Surrogate-model predictions for possibly hypothetical materials (not calculations)

formula, method, remark, n-type Schottky barrier [eV]
AlGaN2 (000-1) covered by ScSe, ML-r2SCAN with HSE06 band edges, this method failed a lab check, 1.4
PtSn on CdS(000-1), ML-r2SCAN with HSE06 band edges, this method failed a lab check, 0.4
InAlP2 (001) covered by PtAl2, ML-r2SCAN with HSE06 band edges, this method failed a lab check, 1.2
AlGaN2 (0001) covered by Ti2Ga3, ML-r2SCAN with HSE06 band edges, this method failed a lab check, 1.2
InAlP2 (110) covered by Zr2Rh, ML-r2SCAN with HSE06 band edges, this method failed a lab check, 0.9
F-terminated diamond (100) covered by Nb5Sb4, ML-r2SCAN with HSE06 band edges, this method failed a lab check, 1.1
3C-SiC (110) covered by ZrCu5, ML-r2SCAN with HSE06 band edges, this method failed a lab check, 0.6
4H-SiC (000-1) covered by ScRu, ML-r2SCAN with HSE06 band edges, this method failed a lab check, 1.9
BAs (110) covered by Ta3B4, ML-r2SCAN with HSE06 band edges, this method failed a lab check, 1.4
InAlP2 (110) covered by TiCu2Al, ML-r2SCAN with HSE06 band edges, this method failed a lab check, 0.9
GaN (0001) covered by V3Sn, ML-r2SCAN with HSE06 band edges, this method failed a lab check, 0.5
N-terminated diamond (111) covered by Pb, ML-r2SCAN with HSE06 band edges, this method failed a lab check, 0.5